Compound & Space group & Functional & Result \\
\hline
Ca$_{2}$Rh$_{3}$Si & Cmmm & ML-r2SCAN & Drude plasma energy ħΩ_p 4.27 eV \\
Pd$_{6}$AgAu$_{5}$ & Cmmm & ML-r²SCAN, from the Fermi surface & ⟨ω$_{p}$⟩ 5.61 eV \\